Estimated by a model fitted to DFT

surrogate HSE06 gives Y on Si's site next to a vacancy of N in β-Si3N4 (remark: shallow levels aren't counted) a -1/-2 level relative to the VBM of 3.9 eV.
ML-predicted HSE06 predicts that the Cd_Hf-W_Hf complex in HfZrO4 (Pc) (an ordered alloy) (remark: shallow levels aren't counted) has a transition level for -3/-5 relative to the VBM of 5.25 eV.
ML-predicted HSE06 gives a complex of aluminum at a silicon site and tellurium in place of one carbon atom in 4H-SiC (remark: shallow levels aren't counted) a +1/-1 level, VBM-referenced of 2.86 eV.
ML-estimated HSE06 predicts that the O_Zn-H_i pair in wurtzite ZnO (P63mc) (remark: shallow levels aren't counted) has a ε(+1/0) above the valence band maximum of 1.55 eV.
surrogate HSE06 predicts that a Sn atom occupying a Ge site next to an extra, interstitial F atom in germanium (remark: shallow levels aren't counted) has a +1/-1 charge-state transition energy above the VBM of 0.12 eV.
estimated HSE06 predicts that Mg on Ga's site next to Ta on Ga's site in wurtzite GaN (P63mc) (remark: shallow levels aren't counted) has a +1/0 level, VBM-referenced of 2.95 eV.
ML-predicted HSE06 predicts that the B_Ca-F_i complex in CaF2 (Fm-3m) (remark: shallow levels aren't counted) has a E(+1/0) − E_VBM of 1.49 eV.
ML-HSE06 hybrid DFT gives interstitial vanadium adjacent to Li at the La position in A-type lanthanum oxide (remark: shallow levels aren't counted) a transition level above valence band (+1/0) of 3.3 eV.
ML-estimated HSE06 predicts that As in place of one N atom paired with Li in place of one Al atom in wurtzite AlN (P63mc) (remark: shallow levels aren't counted) has a 0/-1 thermodynamic level (from VBM) of 2.23 eV.
ML-HSE06 predicts that Cd on Hf's site next to W on Hf's site in polar orthorhombic HfO2 (remark: shallow levels aren't counted) has a location of ε(+2/+1) above the valence band edge of 0.74 eV.
estimated HSE06 gives the Cl_O-Cr_i pair in monoclinic Ga2O3 (remark: shallow levels aren't counted) a E(+3/+2) − E_VBM of 2.39 eV.
ML-estimated HSE06 gives molybdenum at a gallium site next to a lithium interstitial in cubic GaAs (remark: shallow levels aren't counted) a +1/0 thermodynamic level (from VBM) of 0.78 eV.